Estimated by a model fitted to DFT

Calculations on I41md TaAs(001) deposited on I4/mmm Ba2ZrS4(001) with ML-estimated r²SCAN+rVV10 (remark: this method failed a lab check: work of separation) yield a work of separation of 0.3 J m-2. With ML-estimated r²SCAN+rVV10, we obtain for Pm-3m HfRu(111) deposited on Fm-3m YB12(111) a work of separation of 5.24 J m-2. With ML-estimated r²SCAN+rVV10, we obtain for P4/mmm MnAl(001) on Pnma GdScO3(110) (remark: this method failed a lab check: work of separation) a work of separation of 1.64 J m-2. With ML-estimated r²SCAN+rVV10, we obtain for P-3m1 NiTe2(0001) on Pm-3m YPt3(111) a work of separation of 1.87 J m-2. Calculations on Fm-3m HfB12(100) deposited on P4/nmm SnO(001) with ML-estimated r²SCAN+rVV10 (remark: this method failed a lab check: work of separation) yield a work of separation of 1.18 J m-2. With ML-estimated r²SCAN+rVV10, we obtain for P63/mmc Ti3SiC2(0001) deposited on I4/mmm Gd2BiO2(001) a work of separation of 3.48 J m-2. Calculations on Pmmn Cu3Al(100) deposited on Pm-3m PdCu3(110) with ML-estimated r²SCAN+rVV10 yield a work of separation of 3.22 J m-2. Calculations on P6/mmm LaGa2(10-11) deposited on P4/mmm NbRu(111) with ML-estimated r²SCAN+rVV10 yield a work of separation of 3.38 J m-2. Calculations on P63/mcm Nb5N6(10-10) deposited on P-62m TaN(10-10) with ML-estimated r²SCAN+rVV10 yield a work of separation of 3.81 J m-2. With ML-estimated r²SCAN+rVV10, we obtain for Fm-3m Pt(110) deposited on Fm-3m SrF2(110) (remark: this method failed a lab check: work of separation) a work of separation of 1.19 J m-2. With ML-estimated r²SCAN+rVV10, we obtain for F-43m InAs(111)A on R-3m Bi2Te2S(0001) a work of separation of 0.35 J m-2. Calculations on P4/mmm PdHg(111) deposited on Pmmn CrSBr(001) with ML-estimated r²SCAN+rVV10 (remark: this method failed a lab check: work of separation) yield a work of separation of 0.44 J m-2. Calculations on R-3m Sb2Te3(0001) deposited on Pnma GeS(001) with ML-estimated r²SCAN+rVV10 yield a work of separation of 0.23 J m-2. Calculations on P6/mmm BaAg5(10-10) deposited on I4/mcm Mo2B(101) with ML-estimated r²SCAN+rVV10 yield a work of separation of 2.57 J m-2. Calculations on Pnnm Zr2Se(010) deposited on R-3 SbI3(0001) with ML-estimated r²SCAN+rVV10 (remark: this method failed a lab check: work of separation) yield a work of separation of 1.64 J m-2. With ML-estimated r²SCAN+rVV10, we obtain for P-6m2 WN(10-12) deposited on F-43m GaAs(100) (remark: this method failed a lab check: work of separation) a work of separation of 3.16 J m-2.